Calculated results with some random noise added

diamond cubic Si (Fd-3m), Zn on Si's site next to interstitial Li | approximate HSE06 | neutral-state association energy: 1.92 eV